1. Bi3In5O12 (Ia-3d), N on O's site: ML-DFT-HSE06 (remark: further charges may be stable) ε(0/-1) − Ev 0.92 eV